Rough figures, taken from calculations and perturbed at random.

Going by approximate DFT (r2SCAN), the segregation energy per defect for a Σ5(210) rhodium grain boundary with sulfur occupying interstitial position 1 should be -2.1 eV.
Within approximate DFT (r2SCAN), the segregation energy per defect for a Σ5(310) iridium grain boundary with sulfur occupying interstitial position 1 comes to -2.13 eV.
Note that the approximate LDA (VASP, on a learned potential's structure, mesh ang: 32) segregation energy per defect for Ir Σ11(113) with Si_Ir at the tight GB site is -0.44 eV.
The table lists the approximate HSE06 (Ansatz, on a learned potential's structure, mesh ang: 24) segregation energy per defect for a Σ5(310) tungsten grain boundary with carbon occupying interstitial position 1 as about -2.8 eV.
Entry for a (10-15) GB in Ru with C occupying interstitial sites 1 and 2 and O substituting for Ru at the compressed site: approximate r2SCAN (Ansatz, on a learned potential's structure, mesh ang: 32) segregation energy per defect = about -1.44 eV.
We report the approximate r2SCAN (VASP, on a learned potential's structure, coarse mesh) segregation energy per defect for Rh Σ11(113) GB + S_Rh at the loose site as -1.24 eV.
